Approximate values from a learned model for known or invented materials (not simulated directly)

When orthorhombic Rb2Li4Al9B3Br2O20 [Pnma] is calculated with ML-r²SCAN with spin–orbit coupling, the k-linear spin-splitting coefficient of the valence band is 0.0000 eV Å.
We ran ML-r²SCAN with spin–orbit coupling on C10H8N2O4 [P21] and found that its k-linear spin-splitting coefficient of the valence band is 0.0139 eV Å.